Estimated by a model fitted to DFT

Q: What does estimated r2SCAN give for Si-site Ca with an adjacent Si vacancy in TiSi2 (C54)?
A: The migration energy is 1.85 eV.

Task: estimate the estimated r2SCAN result for Bi_Si with a neighbouring V_Si carrying total charge -2 in SiC (space group F-43m) (3C).
Answer: migration barrier 3.69 eV

Q: What does ML-r2SCAN give for the +1 state of the Pd interstitial in rhombohedral YOF?
A: The hopping barrier for long-range diffusion is 1.67 eV.

Q: What does ML-predicted HSE06 give for interstitial Ta atoms carrying total charge +3 in θ-Al2O3?
A: The migration barrier is 1.75 eV.